Estimates for ideal, clean interfaces

Task: estimate the ML-estimated r2SCAN+rVV10 result for ThGe (100)/CaMg₂N₂ (10-11) (remark: this method failed a lab check: work of separation).
Answer: ideal work of separation (W_sep) 0.83 J m-2

Q: What does ML-estimated r2SCAN+rVV10 give for InTe (110)/YGe₃ (010)?
A: The ideal work of separation (W_sep) is 1.65 J m-2.

Task: estimate the ML-estimated r2SCAN+rVV10 result for Pnma PtSi(101) on I4122 CdAs2(100) (remark: this method failed a lab check: work of separation).
Answer: ideal work of separation (W_sep) 1.52 J m-2

Task: estimate the ML-estimated r2SCAN+rVV10 result for Zr (10-10)/Al (110).
Answer: ideal work of separation (W_sep) 3.26 J m-2

Task: estimate the ML-estimated r2SCAN+rVV10 result for LaMg₂ (111)/TaN (10-10) (P-6m2).
Answer: ideal work of separation (W_sep) 2.35 J m-2

Task: estimate the ML-estimated r2SCAN+rVV10 result for Pm-3m PrMg(110) on P63/mmc Os(10-11).
Answer: ideal work of separation (W_sep) 3.82 J m-2

Task: estimate the ML-estimated r2SCAN+rVV10 result for TaB₂ (10-12)/NiSb (0001).
Answer: ideal work of separation (W_sep) 3.76 J m-2

Q: What does ML-estimated r2SCAN+rVV10 give for VB₂ (10-11)/Ta₄N₅ (100)?
A: The ideal work of separation (W_sep) is 2.46 J m-2.